Machine-learning estimates, not calculations

Within ML-predicted HSE06, the Ag_Si substitutional defect next to the Si_C substitutional defect in 4H-SiC (remark: shallow levels aren't counted) is found to have a transition level for -1/-2 relative to the VBM of 2.26 eV.